Crystal; Space group; Case; Theory; Surface energy per unit area [J/m2]
SmAgAs2; P4/nmm; (001) surface; ML-DFT (r2SCAN); 1.00
YVSe2; I41/amd; (100) surface; ML-DFT (r2SCAN); 0.52
Ti₃VGa₂N₂; P3m1; (101̄0) surface; ML-DFT (r2SCAN); 1.75
AgTa₄S₈; P6₃mc; (101̄0) surface; ML-DFT (r2SCAN); 0.74
Pb₂BiTe₄; R3̄m; (011̄8) surface; ML-r²SCAN+rVV10; 0.32
La₂NiOsO₆; R3̄; (32̄1̄2) surface; ML-DFT (r2SCAN); 1.29
Sc₅HfN₄; C2/m; (112̄) surface; ML-DFT (r2SCAN); 1.38
Pt₄ZnGe₃; Pmn2₁; (010) surface; ML-DFT (PBEsol); 1.30
Cs₂RbGaSb₂; Ibam; (031) surface; ML-r²SCAN+rVV10; 0.28
Ba₃Sr₂Ge₂N₆; C2/m; (201̄) surface; ML-DFT (r2SCAN); 0.65
Mg₄₀CdBa₇N₃₂; Imm2; (211) surface; ML-DFT (r2SCAN); 1.16
ZnB₄O₇; I4₁/amd; (103) surface; ML-r²SCAN+rVV10; 1.19